Q: What does ML-r2SCAN+rVV10 give for P42/mnm MnF2(101) on P4/nmm PrOCl(001) (remark: this method failed a lab check)?
A: The work of separation is 0.6 J m⁻².

Q: What does ML-RPBE give for the (10-11) surface of Ba2Ti3Te8Ir2 (R-3m)?
A: The RPBE adsorption energy of C is 3.2 eV.